Properties predicted by machine learning for real and hypothetical materials (not simulated directly)

| Compound | Functional | Remark | Work of separation [J/m²] |
|---|---|---|---|
| rhenium (0001) bonded to hafnium silicate (100) | ML-r2SCAN+rVV10 | this method failed a lab check | 1.14 |
| CuZn (110) bonded to yttrium tantalate (010) | ML-r2SCAN+rVV10 | this method failed a lab check | 0.53 |
| Rh(111) on O-ended PtCoO2(01−11) (delafossite structure) | ML-r2SCAN+rVV10 | this method failed a lab check | 2.67 |
| cadmium (0001) bonded to ruthenium diboride (210) | ML-r2SCAN+rVV10 | this method failed a lab check | 1.81 |
| copper (111) bonded to niobium carbide (001) | ML-r2SCAN+rVV10 | this method failed a lab check | 2.38 |
| antimony (0001) bonded to hafnium silicate (100) | ML-r2SCAN+rVV10 | this method failed a lab check | 0.35 |
| CuZn (110) bonded to C-terminated Ti3AlC (111) | ML-r2SCAN+rVV10 | this method failed a lab check | 3.33 |
| potassium (110) bonded to potassium chloride (110) | ML-r2SCAN+rVV10 | this method failed a lab check | 0.19 |